Rough figures, taken from calculations and perturbed at random.

The CBO (film − the substrate) that approximate r²SCAN+rVV10 with HSE06 band edges assigns to P63/mmc CuAlO2(10-10) on Pnnm RuP2(101) is 0.78 eV.
Estimated three-dimensional migration energy for Pt migration by the interstitial mechanism in SiC (F-43m, 3C, charge 0) (approximate r²SCAN): 2.19 eV.
When a substitutional Fe impurity (Ga or In site) at the In0.5Ga0.5As/InP(001) interface (sheet concentration of 1.43×10¹⁴ atoms/cm²) is treated with approximate HSE, the E(solute at interface) − E(solute in bulk In0.5Ga0.5As) is -0.13 eV.
Here the site energy when replacing arsenic in the interior of In0.25Ga0.75As, with the main interface site taken as zero for substitutional Sb on the As site at the In0.25Ga0.75As/GaAs(001) interface (sheet concentration of 1.56×10¹⁴ atoms/cm²) is given by approximate HSE as 0.06 eV.
[approximate HSE] The 2D migration barrier in the (1 1 1) plane for migration of the As interstitial in fluorite-type CaF2 (Fm-3m, #225, charge state -1) is 0.1 eV.
If you need the E_seg (bulk → site) for the In-on-Si defect in atomic layer 2 (site 3, next to 4 Si atoms) of the Si/amorphous Ti0.33Si0.67 junction, sample 4, approximate r²SCAN (VASP, relaxed) gives about -0.5 eV.
